Surrogate-model predictions

At the ML-estimated r2SCAN+rVV10 level, Cmc21 Ge2ON2(010) on P63/mmc MoTe2(0001) shows an ideal work of separation of 0.3 J/m². At the ML-estimated r2SCAN+rVV10 level, InN(11-20) grown on OsP$_2$(101) shows an ideal work of separation of 2.9 J/m². At the ML-estimated r2SCAN+rVV10 level, Fm-3m Ag(111) on P63mc PbI2(0001) (remark: this method failed a lab check: work of separation) shows an ideal work of separation of 0.4 J/m². According to ML-estimated r2SCAN+rVV10, P4/mmm TiAl(101) on I4/mmm Ba2ZrS4(001) (remark: this method failed a lab check: work of separation) has an ideal work of separation of 1.5 J/m². At the ML-estimated r2SCAN+rVV10 level, Zr(0001) grown on Mo(110) shows an ideal work of separation of 4.6 J/m². According to ML-estimated r2SCAN+rVV10, Th(100) grown on Ba$_2$HfS$_4$(001) (remark: this method failed a lab check: work of separation) has an ideal work of separation of 1.1 J/m². According to ML-estimated r2SCAN+rVV10, BaAg$_2$(011) grown on W$_2$B(101) has an ideal work of separation of 2.1 J/m². At the ML-estimated r2SCAN+rVV10 level, NbAs$_2$(20-1) grown on BaMg$_2$As$_2$(10-11) (remark: this method failed a lab check: work of separation) shows an ideal work of separation of 0.8 J/m².